Estimates, from a fitted model

Columns: ML-estimated bulk modulus [gigapascals]; ML-estimated formation enthalpy [eV/atom]
Cd2Sn5Te5Se2, 39.9 -0.38
HfTaZrTi, 103 -0.06
Ca2AgO4, 105 -2.01
K2YAlGe4O12, 75 -2.48
Ca2Ir3O8 (No. 166), 145 -1.67
Pt5TlGe, 194 -0.25
KBaFeCO5, 63 -2.18
MgLa4OSe6, 68 -2.38
NdMnAsO0.94F0.06, 75 -2.06
Ga6P, 59 -0.13
Ti0.9Ga0.1, 106 -0.15
Ba8Sc6O19, 108 -3.40
HoH3Mg2, 64 -0.41
Sc2Ir2O7, 222 -2.26
BaAg2Cd2O4, 84 -1.27
PrSmO3, 141 -3.76
Y0.25Er0.75, 42.5 -0.09
Fe0.998Co0.002CO3, 118 -1.55
P0.94As0.06, 25.1 -0.03
AlH2, 22.4 0.00
Yb2SiN2O2, 164 -2.62
Pr4Sm2Zr4O17, 154 -3.81
Na6B4O9, 53 -2.46
Sc6GeS4, 95 -1.78
SrZr(GeO3)3 (No. 188), 102 -2.58
H6PbO4, 23.4 -1.01
SrPr2Fe2O7, 153 -2.88
KTi3, 32.8 0.10
ZrCdSe3, 49.2 -1.17
Li6HoN3, 73 -0.76
Sr2Cr4Fe6As7, 85 -0.41
CuN, 89 0.50